Compound  Functional  Unrelaxed work of adhesion [J/m²]
ML arsenene in contact with Ag(111)  ML-r2SCAN+rVV10  0.83
ML SnSe$_{2}$ in contact with Rh(111)  ML-r2SCAN+rVV10  3.25
ML Bi$_{2}$Se$_{3}$ in contact with RuAl(110)  ML-r2SCAN+rVV10  3.25
ML WSSe (Se side down) in contact with Mo(111)  ML-r2SCAN+rVV10  1.18
ML SnO in contact with AuAl$_{2}$(111)  ML-r2SCAN+rVV10  0.81
ML Bi$_{2}$Te$_{3}$ in contact with Mg(0001)  ML-r2SCAN+rVV10  0.68
ML MoSSe (Se side down) in contact with Rh(110)  ML-r2SCAN+rVV10  1.57
monolayer BiOI on NiTe2  ML-r2SCAN+rVV10  0.24
ML PdSe$_{2}$ in contact with TiC(100)  ML-r2SCAN+rVV10  0.98
ML WSSe (Se side down) in contact with Ca$_{2}$N  ML-r2SCAN+rVV10  1.08
ML SnS$_{2}$ in contact with Cd(10$\bar{1}$0)  ML-r2SCAN+rVV10  0.50
monolayer SnSe on Ca2N  ML-r2SCAN+rVV10  2.29
monolayer antimonene on MoSi2(110)  ML-r2SCAN+rVV10  1.38
ML WSi$_{2}$N$_{4}$ in contact with VSe$_{2}$  ML-r2SCAN+rVV10  0.31
ML WSi$_{2}$N$_{4}$ in contact with RuO$_{2}$(110)  ML-r2SCAN+rVV10  0.41
ML SnSe$_{2}$ in contact with Ag(111)  ML-r2SCAN+rVV10  1.04
monolayer PdS2 on Ir(100)  ML-r2SCAN+rVV10  2.69
ML HfS$_{2}$ in contact with Ta(110)  ML-r2SCAN+rVV10  2.54
monolayer ZrSe2 on Ni(100)  ML-r2SCAN+rVV10  1.55
monolayer MoSSe (S side down) on In(101)  ML-r2SCAN+rVV10  0.49
ML WS$_{2}$ in contact with Td-MoTe$_{2}$  ML-r2SCAN+rVV10  0.26
monolayer MoTe2 on VN(100)  ML-r2SCAN+rVV10  0.61
ML Bi$_{2}$Te$_{3}$ in contact with PtTe  ML-r2SCAN+rVV10  0.31
ML ZrS$_{2}$ in contact with Sb(0001)  ML-r2SCAN+rVV10  0.28
ML Bi$_{2}$Te$_{3}$ in contact with Pb(100)  ML-r2SCAN+rVV10  0.39
ML GaTe in contact with Ru(10$\bar{1}$0)  ML-r2SCAN+rVV10  1.61
ML GeSe in contact with AuIn$_{2}$(111)  ML-r2SCAN+rVV10  0.65
monolayer HfS2 on HfN(100)  ML-r2SCAN+rVV10  1.98
ML GeS in contact with NiAl(110)  ML-r2SCAN+rVV10  1.31
monolayer SnO on IrTe2  ML-r2SCAN+rVV10  0.32
ML GeSe in contact with Cu(110)  ML-r2SCAN+rVV10  1.83
ML PdS$_{2}$ in contact with Rh(100)  ML-r2SCAN+rVV10  2.53